Estimates, from a fitted model

# ML-estimated transverse sound velocity [km/s]; ML-estimated heat of formation [eV/atom]; ML-estimated mean atomic volume [Å³]
ErAgS2 1.96, -1.52, 22.2
Ni2TiBeSb2 2.99, -0.54, 16.03
Ba2SrAl2P4 2.84, -1.15, 26.3
TiCdNi2P2 3.08, -0.69, 14.01
Ba0.92Ni4Sb5.74Sn6.26 2.42, -0.32, 23.1
hexagonal Sr2CdSb2 (P6_3/mmc) 2.03, -0.90, 33.2
BiGeTe3 1.50, -0.18, 32.2
Be2GeS4 3.62, -0.89, 17.66
LuNi0.99Co0.01Sb 2.57, -0.92, 20.0
Ba3Cr2(SiO4)3 3.26, -3.11, 13.69
Rb4CoCl6 1.62, -1.92, 30.8
Ni5Si3 3.23, -0.49, 11.26
Pr0.8Ce0.2 1.52, -0.06, 34.4